Surrogate-model predictions:

rhombohedral Mg₄NaP₃ in R-3m, rhombohedral | ML-r²SCAN+rVV10 | average linear thermal expansion coefficient at room temperature: 17.1 10⁻⁶/K
P63mc CdS(10-10) on Fm-3m SnTe(100), fit 4 | ML-r²SCAN+rVV10 with HSE06 band edges | valence band discontinuity ΔEv (positive if higher in CdS): -2.02 eV
K₀.₅Ag₀.₅NbO₃/SrTiO₃ heterojunction on a (001) SrTiO₃ substrate | an ML model of a dielectric-dependent hybrid + SOC (remark: this method failed a lab check) | valence band discontinuity ΔEv (positive if higher in K₀.₅Ag₀.₅NbO₃): 0.26 eV
VRu on top of HfSiO₄, interfacial oxygen 4.5 nm⁻² | ML-r2SCAN (remark: a learned potential made the glass) | unrelaxed interfacial separation energy per unit area: 1.72 J/m2
orthorhombic InIrO₃Se₃Y₂ in Pnma, orthorhombic | ML-r2SCAN | low-frequency dielectric constant: 21.0
orthorhombic AgCu₂S₄Sb in Pmn2₁, orthorhombic, V_Ag | ML-HSE06 (remark: further charges may be stable) | charge-state transition level (1-/0) referenced to the VBM: 0.02 eV
Mn2Fe2GeAs in Pmma | ML-r2SCAN | G-modulus: 51 GPa
tetragonal Mo₃Sc₂V₉W₁₀ in I-42m, tetragonal | ML-HSE06 | predicted band-gap energy: 0.00 eV
triclinic Mg₄Pd₃Sn (112) surface in P1, triclinic | ML-r2SCAN | work function φ: 3.99 eV
BL Ni(SH)₂ | ML-r²SCAN+rVV10 (remark: this method failed a lab check) | separation energy per unit area: 0.445 J/m2
Zn7Fe2Co10Pd8 in P4/mbm | ML-r2SCAN | predicted band-gap energy: 0.00 eV
trigonal InMoO₄ in P-3m1, trigonal | ML-r2SCAN | enthalpy of formation: -1.87 eV/atom